Estimates for ideal, clean interfaces

ML-estimated r2SCAN+rVV10 predicts that Tl(0001)/ZrSiO4(101) (remark: this method failed a lab check: a work of adhesion's change between two substrates) has an interface separation energy of 0.78 J/m^2. ML-estimated r2SCAN+rVV10 predicts that tetragonal FePt(001) deposited on cubic Ti3AlN(110) has a work of separation per unit area of 5.04 J/m^2. ML-estimated r2SCAN+rVV10 gives tetragonal TiAl(110) deposited on hexagonal LiO(0001) (remark: this method failed a lab check: work of separation) a work of separation per unit area of 2.82 J/m^2. ML-estimated r2SCAN+rVV10 predicts that Fd-3m SrPd2(111) on Fm-3m SrCl2(111) (remark: this method failed a lab check: work of separation) has a work of separation per unit area of 0.51 J/m^2. ML-estimated r2SCAN+rVV10 predicts that R-3m Y2C(10-14) on Cmce CoGe2(110) has a work of separation per unit area of 2.64 J/m^2. ML-estimated r2SCAN+rVV10 gives cubic GaAs(111)A deposited on cubic ZnSe(111)A a work of separation per unit area of 0.77 J/m^2. ML-estimated r2SCAN+rVV10 predicts that cubic TbMg(100) deposited on cubic HfIr3(100) has a work of separation per unit area of 4.94 J/m^2. ML-estimated r2SCAN+rVV10 predicts that monoclinic Ni3Sn4(100) deposited on TaN(10-11) [P-62m] has a work of separation per unit area of 2.7 J/m^2. ML-estimated r2SCAN+rVV10 predicts that P3121 AlPO4(0001) on R-3m KPrO2(0001) has a work of separation per unit area of 1.19 J/m^2. ML-estimated r2SCAN+rVV10 predicts that orthorhombic Ge2ON2(100) deposited on TiO2(101) [I41/amd] has a work of separation per unit area of 2.04 J/m^2. ML-estimated r2SCAN+rVV10 gives hexagonal Sc5Si3(0001) deposited on cubic YbHg(111) a work of separation per unit area of 2.1 J/m^2. ML-estimated r2SCAN+rVV10 predicts that Rh(001) on Ti5Si3(10−10) (Mn5Si3 structure) (remark: this method has passed no lab check, and failed one on pairs that react) has an interface separation energy of 5.6 J/m^2. ML-estimated r2SCAN+rVV10 predicts that monoclinic CuAl(11-2) deposited on tetragonal CoSn2(101) has a work of separation per unit area of 2.09 J/m^2. ML-estimated r2SCAN+rVV10 predicts that cubic DyH2(111) deposited on hexagonal AlB2(0001) has a work of separation per unit area of 2.77 J/m^2. ML-estimated r2SCAN+rVV10 gives cubic ErMg(111) deposited on cubic BN(110) (remark: this method failed a lab check: work of separation) a work of separation per unit area of 1.93 J/m^2. ML-estimated r2SCAN+rVV10 gives Cmcm Hf3AlN(001) on Fm-3m ScS(100) a work of separation per unit area of 1.47 J/m^2.